Learned estimates of DFT results for known or invented materials

ML-DFT (r2SCAN) run on AlW gate on a-SiO2 (remark: a learned potential made the glass; this method failed a lab check) finished: eWF = 3.98 eV
ML-DFT (r2SCAN) run on crystalline Ta3WN4 gate on a-HfO2, with 7 O/nm² at the interface (remark: a learned potential made the glass; this method failed a lab check) finished: eWF = 5.22 eV